ML estimates for known or invented materials:

When a (110)-oriented surface of tetragonal ZnPd intermetallic [P4/mmm] is calculated with ML-r²SCAN, the E_vac − EF is 4.53 eV.
We ran ML-r²SCAN on cubic magnesium nickel arsenide (Mg3Ni20As6) [Fm-3m] and found that its ΔHf is -0.24 eV atom⁻¹.
When orthorhombic Ag4SSe5(010) surface [Pmmn] is calculated with ML-r²SCAN, the E_vac − EF is 5.14 eV.
We ran ML-r²SCAN on trigonal AlGeHSr(11-20) surface [P3m1] and found that its valence band maximum below the vacuum level is 4.07 eV.
We ran ML-r2SCAN and r2SCAN+rVV10 on monoclinic As4BiLaS9 [C2/m] and found that its low-frequency dielectric constant is 47.4.
We ran ML-r²SCAN on GdB2C2 [P4/mbm] and found that its plasma energy ħω_p is 4.54 eV.
When rhombohedral sodium cerium sulfide (NaCeS2) [R-3m] is calculated with ML-r²SCAN (remark: without LO-TO splitting), the highest Γ-point phonon frequency is 258 cm-1.
When tetragonal samarium platinum boride (SmPt3B) [P4mm] is calculated with ML-r²SCAN, the ΔHf is -0.98 eV atom⁻¹.
We ran ML-r2SCAN+rVV10 on melt-quenched amorphous In72Sb19Se9 (remark: a learned potential made the glass) and found that its energy of formation from the elements is -0.05 eV atom⁻¹.
We ran ML-r²SCAN on melt-quenched amorphous Si0.82Y0.18O1.586N0.216 (remark: a learned potential made the glass) and found that its predicted energy gap including band tails is 3.98 eV.
We ran ML-r2SCAN+rVV10 on orthorhombic zirconium potassium chloride (Zr2KCl5) [Amm2] and found that its hole effective mass mp* is 0.50 mₑ.
We ran ML-r²SCAN on melt-quenched amorphous (SiO2)0.841(MgO)0.133(Al2O3)0.026 (remark: a learned potential made the glass) and found that its form. energy is -2.92 eV atom⁻¹.
We ran an ML model of a dielectric-dependent hybrid+SOC on BaTi0.5Ge0.5O3/SrSnO3 on LaAl0.75Sc0.25O3(001) (remark: this method failed a lab check) and found that its CBO (SrSnO3 relative to BaTi0.5Ge0.5O3) is -0.45 eV.
We ran ML-r2SCAN with HSE06's shift on melt-quenched amorphous (Al2O3)0.389(WO3)0.569(HfO2)0.042 (remark: a learned potential made the glass; this method failed a lab check) and found that its predicted Tauc optical gap is 4.32 eV.
When AuRu on amorphous SiO2 is calculated with ML-r²SCAN (remark: a learned potential made the glass; this method failed a lab check), the EWF is 4.65 eV.
When RuAl(110) on CaTiO3(001) (orthorhombic perovskite structure) is calculated with ML-r2SCAN+rVV10 with HSE06 band edges, the φBn is 0.22 eV.
When a-SiO2 covered by Pt3Be is calculated with ML-r²SCAN (remark: a learned potential made the glass), the ideal work of separation with unrelaxed surfaces is 0.64 J m-2.
We ran ML-r2SCAN+rVV10 on a TiTe2(0001) (P-3m1)/CuGaSe2(110) (I-42d) stack (remark: this method failed a lab check) and found that its W_sep is 0.24 J m-2.
When melt-quenched amorphous Hf0.81Al0.12Si0.07O0.721N0.813 is calculated with ML-r2SCAN with HSE06's shift (remark: a learned potential made the glass; this method failed a lab check), the predicted Tauc optical gap is 3.34 eV.
We ran ML-r2SCAN+rVV10 on monolayer arsenene on TiSe2 and found that its work of separation without relaxation is 0.27 J m-2.
When Ga0.3125Al0.6875P/AlP on a (110) GaAs substrate is calculated with ML-HSE06+SOC (remark: this method failed a lab check), the VBO (Al0.6875Ga0.3125P relative to AlP) is 0.19 eV.
When a dilute Sc solute in In [I4/mmm] is calculated with ML-r²SCAN, the enthalpy of dissolution of the solute from its elemental form is -0.90 eV.
We ran ML-r2SCANh on NaCrAgMoO7 [C2/m] and found that its electronic dielectric constant is 3.79.
When a (010)-oriented surface of monoclinic scandium gallium nitride (ScGa3N4) [Cm] (from the bulk band edges) is calculated with ML-r²SCAN, the valence band maximum below the vacuum level is 5.25 eV.
We ran ML-r²SCAN on amorphous SiO2/HfO2 with an oxide layer of 75% Sr and 25% Ta (remark: a learned potential made the glass; this method failed a lab check; the HfO2 is largely crystalline) and found that its Vth shift is -0.932 V.
We ran ML-r²SCAN on the Ag_Sn + Sn_Ag antisite pair in orthorhombic Ag3Sn intermetallic [Pmmn] (charge: 0) and found that its antisite pair formation energy (nearby sites) is 0.44 eV.
When tetragonal ScZrInAl intermetallic [P4mm] is calculated with ML-r²SCAN, the predicted VBM–CBM gap is 0.00 eV.
We ran ML-HSE06+SOC on Ga0.875In0.125As/Ga0.5625Al0.4375As on a (001) In0.5625Al0.4375P substrate (remark: this method failed a lab check) and found that its VBO (In0.125Ga0.875As relative to Al0.4375Ga0.5625As) is 0.25 eV.
When amorphous Al76Si24 oxynitride with 65% N is calculated with ML-r2SCAN with HSE06's shift (remark: a learned potential made the glass; this method failed a lab check), the predicted Tauc optical gap is 4.42 eV.
When a substitutional bromine impurity at the tellurium site in trigonal SeTe3W2 [P3m1] (in the growth that favours it most) is calculated with ML-r2SCAN+rVV10 with HSE06 band edges (remark: further charges may be stable), the E_form (EF at midgap) is 1.00 eV.
We ran ML-r2SCAN+rVV10 with HSE06 band edges on the sulfur vacancy in hexagonal MoS2Se2W [P-6m2] (remark: further charges may be stable) and found that its (0/-) thermodynamic transition level above the valence band edge is 0.97 eV.
When melt-quenched amorphous Si0.75La0.25O1.532N0.229 is calculated with an ML model of a learned potential, the mass per unit volume is 3.49 g/cc.